Estimated by a model fitted to DFT

Q: What does ML-predicted r2SCAN+rVV10 give for Pd (111) on top of Sr-terminated SrSnO3 (010) (remark: this method failed a lab check: a work of adhesion's change between two substrates)?
A: The interfacial work of separation is 1.03 J/m^2.

Task: estimate the ML-predicted r2SCAN+rVV10 result for a hexagonal Pt2Si3 (0001)/cubic AlAs (111)A junction (remark: this method failed a lab check: work of separation).
Answer: interfacial work of separation 1.72 J/m^2

Task: estimate the ML-predicted r2SCAN+rVV10 result for a monoclinic Ni5Ge3 (100)/cubic Pd13Te3 (100) junction.
Answer: interfacial work of separation 3.4 J/m^2

Q: What does ML-predicted r2SCAN+rVV10 give for a B35 CoSn (0001)/D019 Ti3Al (0001) junction?
A: The interfacial work of separation is 4.56 J/m^2.